Approximate values from a learned model for real and hypothetical materials.

ML-r2SCAN run on Mg5InGa6 (Immm) finished: density of states at the Fermi level = 0.33 per eV per atom
ML-r2SCAN run on Zr5InPd4 (P4/mmm) finished: density of states at the Fermi level = 0.9 per eV per atom
ML-r2SCAN run on La4Tb2Al3Ni9 (C2) finished: density of states at the Fermi level = 0.66 per eV per atom
ML-r2SCAN run on GdPd2Ge (Pnma) finished: density of states at the Fermi level = 0.37 per eV per atom
ML-r2SCAN run on MnHf5Pd6 (Immm) finished: density of states at the Fermi level = 0.7 per eV per atom
ML-r2SCAN run on Ir3Pt5P3 (P4/mmm) finished: density of states at the Fermi level = 0.36 per eV per atom
ML-r2SCAN run on V2MoC (R-3m) finished: density of states at the Fermi level = 0.46 per eV per atom
ML-r2SCAN run on Ba5SbTe (P4/mmm) finished: density of states at the Fermi level = 0.57 per eV per atom
ML-r2SCAN run on SrGd5O8 (P4/m) finished: density of states at the Fermi level = 0.12 per eV per atom
ML-r2SCAN run on Pt3Bi2Rh (P3m1) finished: density of states at the Fermi level = 0.60 per eV per atom
ML-r2SCAN run on In4IrPd (C2/c) finished: density of states at the Fermi level = 0.43 per eV per atom
ML-r2SCAN run on Ni3AgZn4 (Pm) finished: density of states at the Fermi level = 0.37 per eV per atom
ML-r2SCAN run on MoCrIr6 (P-6m2) finished: density of states at the Fermi level = 0.65 per eV per atom
ML-r2SCAN run on Sr3PtCu2 (Pnma) finished: density of states at the Fermi level = 0.45 per eV per atom
ML-r2SCAN run on SrCo5P3 (Cmcm) finished: density of states at the Fermi level = 0.38 per eV per atom
ML-r2SCAN run on Zr2WHf3 (Fmm2) finished: density of states at the Fermi level = 1.1 per eV per atom
ML-r2SCAN run on Ba2Pt4CuBi3 (P-4m2) finished: density of states at the Fermi level = 0.45 per eV per atom
ML-r2SCAN run on TmPtIn (P-62m) finished: density of states at the Fermi level = 0.70 per eV per atom
ML-r2SCAN run on TlNiPb (P6_3mc) finished: density of states at the Fermi level = 0.50 per eV per atom
ML-r2SCAN run on Sr8Fe3Ni4Ir6 (I-4m2) finished: density of states at the Fermi level = 0.47 per eV per atom
ML-r2SCAN run on LaCuGe3 (P2/m) finished: density of states at the Fermi level = 0.22 per eV per atom
ML-r2SCAN run on YNi3Sn9 (R32) finished: density of states at the Fermi level = 0.37 per eV per atom
ML-r2SCAN run on Ti2AgC (R-3m) finished: density of states at the Fermi level = 0.63 per eV per atom
ML-r2SCAN run on PdAg4Au2 (Cmmm) finished: density of states at the Fermi level = 0.27 per eV per atom
ML-r2SCAN run on Sr2Ir2ZnGa (Ibam) finished: density of states at the Fermi level = 0.29 per eV per atom
ML-r2SCAN run on ScIn5O4 (P-3) finished: density of states at the Fermi level = 0.14 per eV per atom
ML-r2SCAN run on YNi4Ga6 (P-6m2) finished: density of states at the Fermi level = 0.40 per eV per atom
ML-r2SCAN run on Zr3SbGe (Cmcm) finished: density of states at the Fermi level = 0.53 per eV per atom
ML-r2SCAN run on Mg4IrPd2 (R-3m) finished: density of states at the Fermi level = 0.33 per eV per atom
ML-r2SCAN run on Pd10BP4 (R-3m) finished: density of states at the Fermi level = 0.35 per eV per atom
ML-r2SCAN run on G-phase Ti6Ni7Al16 finished: density of states at the Fermi level = 0.35 per eV per atom
ML-r2SCAN run on W12In3Si (Pmmm) finished: density of states at the Fermi level = 0.43 per eV per atom